Calculated results with some random noise added

approximate HSE06 run on C (Fd-3m), O on C's site next to interstitial C finished: neutral complex dissociation energy = 9.86 eV
approximate HSE06 run on low quartz (SiO2), complex of a hafnium atom occupying a silicon site and nitrogen at an oxygen site finished: E_C − ε(0/-1) = 4.4 eV
approximate HSE06 run on monoclinic HfO2, nearest-neighbor pair of a H_i interstitial and a zirconium atom occupying a hafnium site finished: pair binding energy (Zr_Hf(0) + H_i(-1) → Zr_Hf–H_i(-1)) = 0.1 eV
approximate HSE06 run on HfZrO4 (Pc), F on O's site next to La on Hf's site, an ordered alloy (remark: the host may rearrange around F_O–La_Hf(+2)) finished: transition level above valence band (+2/+1) = 0.82 eV